1. amorphous Ge34Sb12W54: ML-r2SCAN+rVV10 (remark: a learned potential made the glass) formation energy 0.4 eV/atom
2. a-Al20.6Si9.2B8.4O61.8: ML-r2SCAN+rVV10 (remark: a learned potential made the glass) formation energy -3.0 eV/atom
3. a-Si15.9P9.7Ca7.6B1.4O65.5: ML-r2SCAN+rVV10 (remark: a learned potential made the glass) formation energy -2.9 eV/atom
4. amorphous Cu19Zr25Ni42P14: ML-r²SCAN (remark: a learned potential made the glass) formation energy -0.5 eV/atom